Surrogate-model predictions

ferroelectric orthorhombic HfO2, Si_Hf-Te_O pair by ML-HSE06 → binding energy (positive if they attract) (between neutral defects) 1.98 eV